CsMo$_2$SbO$_8$ (space group P$\bar{1}$) | ML-r2SCAN | shear modulus 14 GPa
amorphous zirconium tantalum lanthanum tellurium oxide (Zr$_{0.34}$Ta$_{0.3}$La$_{0.26}$Te$_{0.1}$O$_{2.02}$) | ML-r2SCAN with HSE06's shift (remark: a learned potential made the glass; this method failed a lab check) | predicted Tauc gap 4.6 eV
lead titanate (PbTiO$_3$) (space group Pm$\bar{3}$m) | ML-r2SCAN | formation energy -2.5 eV/atom
Y$_5$O$_3$N$_2$ (space group R$\bar{3}$m) | ML-r2SCAN, quasi-harmonic to first order | mean linear thermal expansion at 300 K by r2SCAN 9 10⁻⁶/K
LaZn$_5$ deposited on zinc oxide (000$\bar{1}$) | ML-r2SCAN with HSE06 band edges (remark: this method failed a lab check) | electron barrier 0.0 eV
amorphous SiO$_2$/HfO$_2$ gate stack with 50% Dy–50% Nd oxide dipole layer | ML-r2SCAN (remark: a learned potential made the glass; this method failed a lab check; the HfO2 is largely crystalline) | threshold shift -0.49 V
Mo$_2$Rh$_3$Sb (space group Cmmm) | ML-r2SCAN | plasma frequency 4.7 eV
(131) FeRh$_2$H$_3$ surface (space group Cmce) | ML-RPBE | adsorption energy of CH3 by RPBE 0.8 eV
terbium deposited on gallium nitride (0001) | ML-r2SCAN | interface energy -2.9 J/m²
C2/c Ta2O5(111) on I-42d CuInS2(101), fit 2 | ML-r2SCAN+rVV10 with HSE06 band edges | valence offset (film less substrate) -2.8 eV
(001) C$_{28}$H$_{18}$N$_6$O$_{10}$Zn$_2$ surface (space group P$\bar{1}$) | ML-r2SCAN | surface energy 0.1 J/m2
amorphous S-As-Sb (29 at.% As and 22 at.% Sb, balance S) | an ML model of a learned potential | density 3.8 g/cm³
Li2ZnTi3O8 (space group P4332), (100) surface, from the bulk band edges | ML-HSE06 | ionization energy 7.6 eV
BaCa(O2)2 (space group P21/c) | ML-r2SCAN (remark: without LO-TO splitting) | highest zone-center phonon frequency 930 cm-1
amorphous S-As-Te-Ge (29 at.% As, 19 at.% Te and 8 at.% Ge, balance S) | an ML model of a learned potential | density 3.7 g/cm³
Fd-3m LaPt2(100) on I41/a CaWO4(001) | ML-r2SCAN+rVV10 (remark: this method failed a lab check) | work of separation 1.3 J/m²
(10$\bar{1}$1) La$_3$NdS$_6$ surface (space group R$\bar{3}$) | ML-r2SCAN | surface energy 0.7 J/m2
(112) Fe$_6$GaGe surface (space group P4/mmm) | an ML model of the study of adsorption in HSE06 (starting from r2SCAN's structures) | adsorption energy of NH3 by HSE06 -0.9 eV
BAlO$_2$ (space group P2$_1$/m) | ML-r2SCAN | predicted band gap 0.1 eV
Li$_4$Zn$_7$Ag$_2$Te$_{10}$ (space group P6$_3$mc), substitutional Fe on the Zn site (FeZn) | ML-HSE06 (remark: further charges may be stable) | transition level above valence band (0/-1) 1.5 eV
K$_3$Zn$_2$CdCl$_9$ (space group C2/c) | ML-r2SCAN and r2SCAN+rVV10 | electronic permittivity 2.8
LiNd$_2$ThTlS$_6$ (space group P$\bar{1}$) | ML-r2SCAN (remark: without LO-TO splitting) | highest zone-center phonon frequency 345 cm-1
Ba$_{18}$Mn$_7$Zn$_7$O$_{40}$ (space group Fdd2) | ML-r2SCAN | formation energy -2.5 eV/atom
arsenic(01$\bar{1}$2)/1L-ZrSe$_3$ | ML-r2SCAN+rVV10 with HSE06 band edges (remark: this method failed a lab check) | electron barrier 0.4 eV